Within ML-r²SCAN+rVV10, TiAl (101) deposited on IrSi (011) (remark: this method failed a lab check) is found to have an ideal work of separation of 3.63 J/m².

amorphous phosphorus tungsten oxide (W/(P+W) = 0.2) was studied in ML-r²SCAN+rVV10 (remark: a learned potential made the glass), where its formation energy per atom equals -2.21 eV atom⁻¹.

monolayer WSSe (Se side down) on Ni(100) was studied in ML-r²SCAN+rVV10 with HSE06 band edges (remark: this method failed a lab check), where its φ_Bn equals 0.98 eV.

Within ML-DFT-PBEsol, RbNa₂Co₆Se₉ (C2/c, No. 15) is found to have a bulk modulus B_0 of 39.5 GPa.

LuBi(ScO₃)₂ (R3̄, No. 148) was studied in ML-DFT-r2SCAN, where its ΔE_f equals -3.13 eV atom⁻¹.

CaSc₅O₇F₃ (Cmc2₁, No. 36) was studied in ML-DFT-r2SCAN (remark: without LO-TO splitting), where its ω_max(Γ) equals 705 cm-1.

Within ML-DFT-r2SCAN, CaAgTaO₄ (Cmcm, No. 63) is found to have a bulk modulus B_0 of 94 GPa.

amorphous HfLaYOx (Hf:La:Y = 53:40:7) was studied in ML-r²SCAN with HSE06's shift (remark: a learned potential made the glass; this method failed a lab check), where its predicted optical gap E_opt from Tauc extrapolation equals 5.44 eV.